Q: What does ML-r2SCAN give for the (111) surface plane of Cs3KHf2O6 [P21/m, No. 11]?
A: The γ_surf is 0.42 J/m^2.

Task: estimate the ML-r2SCAN with HSE06 band edges result for CdTe(001) with a LaIr2 overlayer (remark: this method failed a lab check).
Answer: Schottky barrier Φ_n 0.07 eV

Q: What does ML-r2SCAN with HSE06 band edges give for Li substituting for Be (LiBe) in HgBeS2 [Pna21, No. 33] (in the growth that favours it most) (remark: further charges may be stable)?
A: The defect formation enthalpy with the Fermi energy at midgap is 0.21 eV.

Q: What does ML-r2SCAN+rVV10 give for the (10-14) surface plane of K6Pt2O [R-3, No. 148]?
A: The γ_surf is 0.30 J/m^2.

Q: What does ML-HSE06 give for a-Ga2O3–Ta2O5 (57 mol% Ga2O3, 43 mol% Ta2O5) (remark: a learned potential made the glass)?
A: The predicted E_gap (incl. tail states) is 4.71 eV.

Q: What does an ML model of a dielectric-dependent hybrid + spin-orbit coupling give for a Ba0.5Sr0.5TiO3/LaScO3 heterostructure grown on KTaO3(001) (remark: this method failed a lab check)?
A: The conduction band offset ΔE_c (positive if lower in Ba0.5Sr0.5TiO3) is 2.70 eV.

Q: What does an ML model of a dielectric-dependent hybrid + spin-orbit coupling give for NaSbO3/Ca0.5Pb0.5Sn0.5Ti0.5O3 on BaTiO3(001) (remark: this method failed a lab check)?
A: The conduction band offset ΔE_c (positive if lower in NaSbO3) is 2.20 eV.

Q: What does ML-r2SCAN with HSE06 band edges give for a Ca interstitial (Ca(i)) in Cs4Ca3H10 [Cmce, No. 64] (remark: further charges may be stable)?
A: The (+/0) thermodynamic transition level above the valence band edge is 3.37 eV.

Q: What does ML-r2SCAN+U and HSE06 give for BaNi(CO3)2 [Aem2, No. 39]?
A: The static dielectric constant is 7.9.

Q: What does ML-HSE06 + spin-orbit coupling give for Zn0.4375Cd0.5625Se/Zn0.6875Cd0.3125S0.375Te0.625 on In0.8125Ga0.1875P(001) (remark: this method failed a lab check)?
A: The conduction band offset ΔE_c (positive if lower in Zn0.4375Cd0.5625Se) is 0.53 eV.

Q: What does ML-HSE06 give for SrAg2SnS4 [I222]?
A: The optical dielectric constant is 5.84.

Task: estimate the ML-r2SCAN result for the (0001) surface plane of PdTi [P63/mmc, No. 194].
Answer: work function φ 4.04 eV

Task: estimate the ML-r2SCAN with HSE06 band edges result for a Ca interstitial (Ca(i)) in Ba4CaO5 [I4/m, No. 87] (remark: further charges may be stable).
Answer: (+/0) thermodynamic transition level above the valence band edge 3.51 eV

Q: What does ML-r2SCAN with HSE06 band edges give for Mg substituting for Ga (MgGa) in Ga2Si2O7 [P21/c, No. 14] (remark: further charges may be stable)?
A: The (0/−) thermodynamic transition level above the valence band edge is 1.73 eV.

Task: estimate the ML-HSE06 + spin-orbit coupling result for an In0.4375Al0.5Ga0.0625Sb/In0.5625Al0.3125Ga0.125Sb heterostructure grown on In0.9375Ga0.0625Sb(001) (remark: this method failed a lab check).
Answer: conduction band offset ΔE_c (positive if lower in In0.4375Al0.5Ga0.0625Sb) -0.20 eV

Q: What does ML-r2SCAN give for Pt3S8 [R-3, No. 148] (remark: without LO-TO splitting)?
A: The highest optical phonon frequency at Γ is 444 1/cm.

Q: What does ML-r2SCAN+rVV10 give for Nb(BO3)(SeO3) [P3]?
A: The elastic shear modulus is 36.6 GPa.

Task: estimate the ML-r2SCAN result for the (110) surface plane of Ti4TaSe4 [I4/m, No. 87].
Answer: E_ads(H) from r2SCAN -0.02 eV

Task: estimate the ML-r2SCAN, from the Fermi surface result for HgAu4Zn3 [R3, No. 146].
Answer: ⟨ħω_p⟩ 6.18 eV

Task: estimate the ML-HSE06 on a learned potential's paths result for Al vacancy hopping in GaAlSb2 [I-42d, No. 122] (ion charge: 3, path: the easiest).
Answer: migration energy ΔE_m 1.78 eV

Q: What does ML-r2SCAN give for the (112) surface of Ba5SrPt3 [P2/m]?
A: The work function φ is 2.33 eV.

Task: estimate the ML-r2SCAN with HSE06 band edges result for a vacancy on the P sublattice (VP) in Mg2P2O7 [P21/c, No. 14] (remark: further charges may be stable).
Answer: (+/0) thermodynamic transition level above the valence band edge 2.27 eV

Q: What does ML-r2SCAN+rVV10 give for a-Ge24Te46S30 (at.%) (remark: a learned potential made the glass)?
A: The density (d) is 4.44 g/cc.

Task: estimate the ML-r2SCAN result for a neutral As vacancy in SrPd3As2 [C2/m] (As-rich).
Answer: energy of formation 1.90 eV